Machine-learning estimates, not calculations

HfSi (110) [Pnma]/YCu5 (10-10) [P6/mmm] interface
functional: ML-predicted r2SCAN+rVV10
interface separation energy: 2.88 J m⁻²

Sr (111)–YVO4 (110) interface
functional: ML-predicted r2SCAN+rVV10
remark: this method failed a lab check: a work of adhesion's change between two substrates
work of interfacial separation per unit area: 1.16 J m⁻²

Au (100) [Fm-3m]/Cu2ZnSiTe4 (001) [I-42m] interface
functional: ML-predicted r2SCAN+rVV10
remark: this method failed a lab check: work of separation
interface separation energy: 1.26 J m⁻²

Mn2Au (103) [I4/mmm]/ScRh3 (110) [Pm-3m] interface
functional: ML-predicted r2SCAN+rVV10
interface separation energy: 3.66 J m⁻²

TiB2 (10-12) [P6/mmm]/ErMg (111) [Pm-3m] interface
functional: ML-predicted r2SCAN+rVV10
interface separation energy: 3.49 J m⁻²

Mg (0001) [P6_3/mmc]/Sr3P2O8 (0001) [R-3m] interface
functional: ML-predicted r2SCAN+rVV10
remark: this method failed a lab check: work of separation
interface separation energy: 0.38 J m⁻²

HfC (100) [Fm-3m]/PrH2 (110) [Fm-3m] interface
functional: ML-predicted r2SCAN+rVV10
interface separation energy: 1.47 J m⁻²

CoSn2 (100) [I4/mcm]/W (111) [Pm-3n] interface
functional: ML-predicted r2SCAN+rVV10
interface separation energy: 3.9 J m⁻²

VTc (100) [Pm-3m]/Ni2In3 (0001) [P-3m1] interface
functional: ML-predicted r2SCAN+rVV10
interface separation energy: 3.08 J m⁻²

PbTiO3 (100) [P4mm]/Sb2Se3 (101) [Pnma] interface
functional: ML-predicted r2SCAN+rVV10
interface separation energy: 0.47 J m⁻²

Mn5Ge3 (10-10) [P6_3/mcm]/PdAs2 (110) [Pa-3] interface
functional: ML-predicted r2SCAN+rVV10
interface separation energy: 1.88 J m⁻²

Zr2Si (001) [I4/mcm]/AuSn4 (010) [Ccce] interface
functional: ML-predicted r2SCAN+rVV10
interface separation energy: 3.02 J m⁻²